# Approximate values from a learned model for possibly hypothetical materials (not simulated directly)

Q: What does ML-DFT (r2SCAN) give for UCu2Mg in I4/mmm?
A: The unscreened Drude plasma frequency ħω_p is 3.0 eV.